Estimates, from a fitted model

# ML-estimated C11 [GPa]; ML-estimated shear modulus μ [GPa]; ML-estimated bulk modulus B [GPa]
BaBrCl | 55, 14.7, 31.6
Sr₆CoPb₃ | 55, 17.5, 31.1
CsCd₀.₃Cu₀.₇F₃ | 70, 19.6, 39.8
NaCaBr₃ | 38, 10.2, 19.8
Cs₂TbAgCl₆ | 46, 11.1, 26.4
Fe₂.₉Co₀.₀₈Sn | 170, 51, 113
CaF8SrTi | 90, 28.0, 49.5
Ir₀.₅Hf₀.₅ | 280, 59, 213
SnGeF₆ | 56, 17.0, 28.9
LiRhF₄ | 120, 32.0, 63
Eu0.05Pr0.95 | 47, 14.4, 28.1
SiSn₂O₆ | 320, 114, 215
Cr₃Te₃As₅ | 110, 34.8, 61
Ca0.08Sr0.92BrF | 90, 23.3, 49.8
Ba₃.₉₇Sr₀.₀₃As₂.₆ (I-43d, #220) | 60, 16.2, 33.8
Li₂.₀₂Ti₀.₀₄V₁.₀₃₆Ga₀.₉₀₄ | 73, 26.1, 46.3
CeP₆ (Pm-3m, #221) | 130, 32.5, 52
Ca3Er2O5Cl2 | 160, 42.8, 83
Fe₀.₃As₀.₇ | 290, 112, 123
Tb0.95Er0.05 | 69, 22.9, 40.1
Sr2FeGe2S6O (P-421m) | 75, 20.9, 49.1
DyP₀.₂As₀.₈O₄ | 250, 59, 143
Mn₃Ga₂(SiO₄)₃ (Ia-3d, #230) | 290, 84, 173
YGe₀.₂₅Si₀.₇₅ (Pm-3m, #221) | 170, 65, 90
Lu₂Ta₂Cr₂S₁₁ | 100, 35.7, 59
Nb₀.₁Se₀.₉ | 31, 11.1, 17.1
CsKCl₂ | 38, 8.5, 17.1
Eu₄FeAsO₁₀ | 190, 49.9, 131
YVS₄ | 100, 21.6, 58
Ca₀.₀₈₁Mg₀.₀₆₉Al₁.₉In₀.₀₅Fe₂.₈₇₅Ge₃O₁₂ | 290, 85, 180
Nb3Pt0.27In0.73 | 280, 68, 181
Fe₂RhSn₄ | 180, 52, 108